# Output of a DFT surrogate for known or invented materials (not calculations)

We ran ML-r2SCAN on crystalline CuHf on amorphous HfO2 (remark: a learned potential made the glass; this method failed a lab check) and found that its WF_eff is 3.59 eV.
When CoSbS (space group P2_13) (at 300 K) is calculated with ML-r2SCAN, the isotopically pure lattice thermal conductivity is 16.4 W/mK.